# Machine-learning estimates for real and hypothetical materials (not first-principles results)

ML-PBEsol run on Pr3MgGa6Ni3Rh8 [Cmmm] finished: mean atomic volume = 16.1 Å3/atom
ML-r²SCAN+rVV10 run on Rb3Ce2ThMoSe7 [P2/m] finished: mean atomic volume = 30.7 Å3/atom